Surrogate-model predictions

According to ML-estimated HSE06, a nearest-neighbor pair of silicon replacing a carbon atom and substitutional potassium on the silicon sublattice in 4H-SiC has a binding energy with pair and constituents neutral of 1.65 eV.